O vacancy migration in BaSr2O4 (Immm, no. 71) (path: the easiest) was studied in ML-r2SCAN on a learned potential's paths, where its diffusion energy barrier equals 0.88 eV.

La vacancy migration in La3Si2O8Cl (C2/c, no. 15) (ion charge: 3, path: the easiest) was studied in ML-r2SCAN on a learned potential's paths, where its diffusion energy barrier equals 2.80 eV.

Within ML-r2SCAN on a learned potential's paths, K migration by the vacancy mechanism in K3PO3S (R3c) (charge: 2, path: the easiest) is found to have a diffusion energy barrier of 0.33 eV.

Zr_i migration in ZrSeS (P-3m1, no. 164) (ion charge: 2, path: the easiest) was studied in ML-r2SCAN+rVV10 on a learned potential's paths, where its diffusion energy barrier equals 1.65 eV.

Within ML-r2SCAN+rVV10 on a learned potential's paths, In vacancy migration in InGaSbAs (P2_1/m, no. 11) (ion charge: 3, path: the easiest) is found to have a diffusion energy barrier of 1.40 eV.

Within ML-HSE06 on a learned potential's paths, B migration by the vacancy mechanism in BaYO(BO3) (C2) (charge: 2, path: the easiest) is found to have a diffusion energy barrier of 1.65 eV.

Within ML-r2SCAN on a learned potential's paths, F vacancy migration in Ra4Mg(CN2)4F2 (P2_1/c, no. 14) (ion charge: -1, path: the easiest) is found to have a diffusion energy barrier of 1.87 eV.

Within ML-HSE06 on a learned potential's paths, Ga vacancy migration in GaY3Se6 (P2_1/m, no. 11) (ion charge: 3, path: the easiest) is found to have a diffusion energy barrier of 1.06 eV.

Within ML-r2SCAN on a learned potential's paths, V migration by the vacancy mechanism in V2SnC (P63/mmc) (path: the easiest) is found to have a diffusion energy barrier of 2.72 eV.

Hg vacancy migration in HgIrO4 (C2/c, no. 15) (ion charge: 2, path: the easiest) was studied in ML-r2SCAN on a learned potential's paths, where its diffusion energy barrier equals 1.01 eV.

Interstitial vanadium diffusion in Cs2VSeS2 (C2/m, no. 12) (ion charge: 1, path: the easiest) was studied in ML-HSE06 on a learned potential's paths, where its diffusion energy barrier equals 0.72 eV.

Within ML-HSE06 on a learned potential's paths, Mg vacancy migration in magnesium silicon nitride (Pna2_1, no. 33) (ion charge: 2, path: the easiest) is found to have a diffusion energy barrier of 0.62 eV.

Within ML-HSE06 on a learned potential's paths, C vacancy migration in CaPa2CO4 (R-3m, no. 166) (ion charge: 3, path: the easiest) is found to have a diffusion energy barrier of 2.21 eV.

Se_i migration in magnesium selenide (I4/mcm, no. 140) (path: the easiest) was studied in ML-HSE06 on a learned potential's paths, where its diffusion energy barrier equals 0.40 eV.

B_i migration in Mo3ReB7 (Cmcm, no. 63) (path: the easiest) was studied in ML-r2SCAN on a learned potential's paths, where its diffusion energy barrier equals 1.11 eV.

O vacancy migration in Ba3Mg9Zn4O16 (P-3, no. 147) (ion charge: -2, path: the easiest) was studied in ML-r2SCAN on a learned potential's paths, where its diffusion energy barrier equals 1.04 eV.